Surrogate-model predictions

tantalum dioxide (100) covered by hexagonal niobium nitride (10-11) was studied in ML-estimated r2SCAN+rVV10, where its work of separation equals 2.58 J/m². OsAl2(001) covered by palladium silicide (10-10) was studied in ML-estimated r2SCAN+rVV10 (remark: this method failed a lab check: work of separation), where its work of separation equals 3.47 J/m². Fd-3m LuIr2(111) on Pm-3m LiTl(100) was studied in ML-estimated r2SCAN+rVV10, where its work of separation equals 2.56 J/m². Within ML-estimated r2SCAN+rVV10, praseodymium(0001) covered by tantalum hemicarbide (01-11) is found to have a work of separation of 2.71 J/m². Within ML-estimated r2SCAN+rVV10, TmAu(111) covered by tantalum dioxide (100) is found to have a work of separation of 1.97 J/m². Within ML-estimated r2SCAN+rVV10, thallium(10-10) covered by chromium antimonide (10-10) is found to have a work of separation of 1 J/m². Pnma SnS(100) on Pm-3m BaSnO3(110) was studied in ML-estimated r2SCAN+rVV10, where its work of separation equals 0.89 J/m². Within ML-estimated r2SCAN+rVV10, Ca2PI(0001) covered by Cu3Sn(001) (remark: this method failed a lab check: work of separation) is found to have a work of separation of 0.24 J/m².